Properties predicted by machine learning for materials that may not exist.

ML-r2SCAN+rVV10 predicts that Mn2CrGe5Te2Se6 [R-3m] has an E_form of -0.38 eV atom⁻¹.

ML-r2SCAN+rVV10 predicts that a Cd (0001) (P63/mmc)/Si3N4 (0001) (P63/m) junction (remark: this method failed a lab check) has a separation work of 1.58 J m-2.

ML-DFT (r2SCAN) gives the Te impurity in Ta at T = 800 K an intergranular segregation free energy of -0.93 eV.

ML-DFT (r2SCAN) gives Ca2Rh9La [Immm, no. 71] a resistivity ρ at 300 K of 54 μΩ·cm.

ML-DFT (r2SCAN) predicts that MgU4C3 [R-3m] has an E_form of -0.22 eV atom⁻¹.

ML-DFT (r2SCAN) gives CaSnO3 [P-1] an estimated band-gap energy of 3.06 eV.

ML-DFT (r2SCAN) gives the (20-1) surface of La2Y3TlZn12Co6 [C2/m] a specific surface energy of 1.19 J m-2.

ML-DFT (r2SCAN) predicts that MgCr3Se4 [Pm-3m] has a resistivity ρ at 300 K of 54 μΩ·cm.

ML-DFT (r2SCAN) predicts that amorphous Si73Y27 oxynitride with 33% N (remark: a learned potential made the glass) has an estimated E_g including tail states of 3.62 eV.

ML-DFT (r2SCAN) predicts that Ti9ZnGa2 [P4/mmm, no. 123] has an estimated band-gap energy of 0.00 eV.

ML-r2SCAN+rVV10 predicts that the (101) face of BeC4N6 [Pnma, no. 62] (from the bulk band edges) has an ionisation energy of 7.79 eV.

ML-DFT (r2SCAN) predicts that CsRbAl2As2O7 [Imm2, no. 44] has a G of 23.7 GPa.

ML-DFT (r2SCAN) gives Mg2SeTe [R-3m] a static dielectric constant κ of 19.3.

ML-hybrid DFT (HSE06) predicts that the (101) face of caesium nitrate [Pnma, no. 62] (from the bulk band edges) has an ionisation energy of 6.91 eV.

ML-r2SCAN with HSE06 band edges predicts that the point defect Sb_S in Cu8GeS6 [Pna21, no. 33] (in the growth environment that most promotes this defect) (remark: further charges may be stable) has a formation energy with the Fermi level at midgap of 1.26 eV.

ML-DFT (r2SCAN) gives Cu5Pt6 [Immm] a G of 70 GPa.